The numbers that follow are not calculations or measurements: all are machine-learned estimates of what the specified method would give. Some random noise has been added.

The ML-predicted r²SCAN value of the interface segregation energy (lowest-energy interface site minus semiconductor bulk site) for the Sn-on-Ge substitution at the boundary between Ge(100) and a film of ZrN (remark: an idealized interface) is 0.1 eV.
For the segregation energy (minimum dopant energy over interface sites minus its energy within the semiconductor) of the Pt interstitial at the plane of contact between WGe₂ (MoSi2 type) and Si(111) (remark: an idealized interface), ML-predicted r²SCAN yields about -2.4 eV.
System: Hf at an interstitial site at the ScSi/SiGe(110) interface (remark: an idealized interface); functional: ML-predicted r²SCAN; best-site segregation energy (interface minus semiconductor interior): -2.85 eV.
For a system consisting of the Pt₂Si/Si(110) interface with the Be_Si substitutional defect (remark: an idealized interface), the ML-predicted r²SCAN interface segregation energy is about -1.2 eV.
In the case of a substitutional Zn atom at the interface that Si(111) forms with CuGa₂ (relaxed from COD 1524302) (remark: an idealized interface), the dopant segregation energy (positive if the dopant prefers the semiconductor interior to every interface site) from ML-predicted r²SCAN is about -0.8 eV.
With ML-predicted r²SCAN, the minimum segregation energy (interface minus semiconductor interior, at the most favourable site) for an extra Ta atom between lattice sites in the interfacial region of HfAl₃/Ge(110) (remark: an idealized interface) is -2.35 eV.
The best-site segregation energy (interface minus semiconductor interior) obtained with ML-predicted r²SCAN for a substitutional As atom at the interface that Ge(100) forms with Ag (remark: an idealized interface) is -1.32 eV.
The short answer is that the ML-predicted r²SCAN best-site segregation energy for Fe at an interstitial site at the junction of PdGa and Si(111) (remark: an idealized interface) is about -1.9 eV.
At the ML-predicted r²SCAN level, the interfacial dopant segregation energy for Al on a host lattice site at the interface between RhSi and Si(110) (remark: an idealized interface) is -1.7 eV.
Going by ML-predicted r²SCAN, the best-site segregation energy (interface minus semiconductor interior) for In on the Si sublattice in the interfacial region of Nb₃Ge (A15)/SiGe(110) (remark: an idealized interface) should be -1.4 eV.
The entry for an interstitial Mo atom at the interface of SiGe(100) with an overlayer of Ca (fcc) (remark: an idealized interface) records the ML-predicted r²SCAN dopant segregation energy (best interface site relative to the semiconductor interior, negative if the interface is preferred) as -0.93 eV.
The ML-predicted r²SCAN number for the segregation energy per dopant atom of a single S interstitial at the Si(100) face beneath a layer of VGe₂ (remark: an idealized interface) is -3.25 eV.
Modelling a single Ti interstitial placed at the TiPt₃-on-Si(111) interface (remark: an idealized interface) with ML-predicted r²SCAN, one finds that the best-site segregation energy (interface minus semiconductor interior) is -2.2 eV.
